Estimated by a model fitted to DFT

| compound | method | interface separation energy [J m-2] |
|---|---|---|
| rhombohedral PtCoO2(01-12) grown on hexagonal Ti2GaC(0001) | ML-estimated r²SCAN+rVV10 | 4.9 |